Approximate values: calculated results with some random noise added.

The table lists the approximate r2SCAN+rVV10 with HSE06 band edges electron barrier from the lower sheet into the upper for a bilayer with AlOCl on top of SnO as about 0.69 eV.
For F on O's site next to Y on Hf's site in HfO2 (Pca21), the approximate r2SCAN lowest energy found relative to the nearest pair (charge 0, 3.26 Å apart) is about 0.3 eV.
Approximate HSE06 puts the segregation energy (from the interior of GaAs) for Fe in place of Al or Ga at the interface of Al0.25Ga0.75As on GaAs(001) (1.56×10¹⁴ per cm²) at about 0.03 eV.
For the electron barrier from the lower sheet into the upper for a bilayer with BiOCl on top of MoS2, the approximate r2SCAN+rVV10 with HSE06 band edges value is -1.1 eV.
At the approximate r2SCAN+rVV10 level, the work of separation for the TiRu(110)/hexagonal NbN(10-10) interface is 3.43 J/m².
The transition level below conduction band (+2/+1) for the (Hf_{Al} + Zr_{Al}) complex in α-Al2O3, according to approximate HSE06, is about 3.0 eV.
The segregation energy (from the interior of GaAs) for the copper interstitial defect at the interface formed by GaAs on the (001) face of germanium (impurity sheet density 1.55×10¹⁴ cm⁻²) (remark: another sort of site lies lower), according to approximate r2SCAN, is -0.3 eV.
At the approximate HSE06 with spin–orbit coupling level, the electron barrier from the first layer into the second for the GaAsP (P fraction 0.4375)–GaAsP (P fraction 0.25) heterointerface (substrate: GaAs(110)) is -0.11 eV.
Question: For the HfO2/Ca3Ru interface (remark: a learned potential made the glass), what is the unrelaxed work of separation in approximate r2SCAN? Answer: about 3.04 J/m².
Using approximate HSE06, we find that the transition level above valence band (+1/0) for C on Si's site next to a vacancy of N in β-Si3N4 (P63/m) (remark: C_Si–v_N can rearrange into a lower defect) is about 3.05 eV.
Evaluating the segregation energy (from the interior of Al0.5Ga0.5As) for interstitial Cu at the Al0.5Ga0.5As/GaAs(001) interface (impurity sheet density 1.56×10¹⁴ cm⁻²) with approximate r2SCAN gives about 0.0 eV.
The approximate r2SCAN transition level above valence band (-1/-2) for the (B_{Al} + Li_{Al}) complex in AlN is 1.7 eV.
Evaluating the hole barrier from the first layer into the second for GaP0.875Sb0.125/AlAs0.25P0.75 on AlAs0.25P0.75(110) with approximate HSE06 with spin–orbit coupling gives about 0.63 eV.
Approximate HSE06 predicts the migration barrier (in all three dimensions) for Ti migration by the interstitial mechanism in BN (F-43m, zinc-blende, charge +2) to be about 0.84 eV.
Within approximate HSE06, the migration barrier (in all three dimensions) for Cl interstitial migration in InP (-1 charge state) comes to 0.91 eV.
For the (W_{Mo} + H_{i}) complex in 2H-MoS2 (P63/mmc, #194), the approximate HSE06 binding energy (positive if they attract) (between neutral defects) is about 0.09 eV.
